Calculated results with some random noise added

1. alpha-Ge, antimony on the germanium site next to an extra, interstitial fluorine atom: approximate HSE06 binding energy for Sb_Ge(+1) + F_i(-1) → Sb_Ge–F_i(0) 0.54 eV
2. sapphire (Al2O3), Zn_Al substitutional defect adjacent to the Cu_i defect: approximate HSE06 (remark: Zn_Al–Cu_i can rearrange into a lower defect) neutral complex dissociation energy 8.01 eV
3. tetragonal rutile SnO2, Ga at a site normally held by Sn with H at an interstitial site as its nearest neighbour: approximate HSE06 binding energy of the complex formed via Ga_Sn(0) + H_i(+1) → Ga_Sn–H_i(+1) 0.12 eV
4. wurtzite GaN, nearest-neighbor pair of a N_i interstitial and an extra, interstitial hydrogen atom: approximate HSE06 equilibrium binding energy at the valence band's top -0.23 eV
5. beta-Si3N4 (P63/m), Mg_Si-Mg_Si complex: approximate HSE06 (remark: the host may rearrange around Mg_Si–Mg_Si(+1); a lower state of Mg_Si–Mg_Si(+1) may be missing; the host may rearrange around Mg_Si–Mg_Si(0)) +1/0 thermodynamic level (from VBM) 0.33 eV
6. monoclinic ZrO2, Ta on Zr's site next to interstitial O: approximate HSE06 (remark: Ta_Zr–O_i(+1) is lower with its parts further apart) transition level above valence band (+2/+1) 0.95 eV
7. BeO (P63mc), H atom at an interstitial site with charge -1, wurtzite: approximate r2SCAN activation energy for migration (within the (0 0 1) plane) 1.34 eV
8. In2O3 (Ia-3), La migration by the interstitial mechanism, bixbyite, charge +3: approximate HSE06 hopping barrier for long-range diffusion (in all three dimensions) 1.89 eV